Learned estimates of DFT results for real and hypothetical materials (not first-principles results).

[ML-r2SCAN shifted to the HSE06 gap] Ra3Yb2O5Cl2 (space group I4/mmm): long-wavelength refractive index = 1.80
[ML-r2SCAN meta-GGA] Rh3Cu2Sc (space group P-3m1): crystallographic density D_x = 9.6 g/cm^3
[ML-r2SCAN shifted to the HSE06 gap] Li7N2Cl (space group R-3m): n(E ⊥ c) at 589 nm = 2.13
[ML-r2SCAN meta-GGA] ordered Hg0.5Zn0.5Te (space group P-4m2): bandgap pressure coefficient α_P = 68 meV/GPa
[ML-r2SCAN meta-GGA] Y2Mg5In3Rh5 (space group Ibam): vibrational free energy F_vib at T = 50 K = 28.6 meV per atom
[ML-r2SCAN+rVV10] CsCdBiBr6 (space group P312): m_h* along c = 18.4 m0
[ML-r2SCAN shifted to the HSE06 gap] Ca2N2Br (space group C2/c): long-wavelength refractive index = 2.71
[ML-r2SCAN meta-GGA] La2V7GaGe6W21 (space group Amm2): incompressibility K = 208 GPa
[ML-r2SCAN meta-GGA] Ba4Ag2Sn (space group I4/mmm): largest intraband plasma frequency = 2.43 eV
[ML-r2SCAN meta-GGA] ScVGe2 (space group P6_3/mmc): energy of cohesion = 4.64 eV per atom
[ML-r2SCAN meta-GGA] YSbGa3 (space group C2): dip reflectance = 59.1 %
[ML-r2SCAN meta-GGA] CeIrGaH (space group Imm2): second-order elastic constant C44 = 41.6 GPa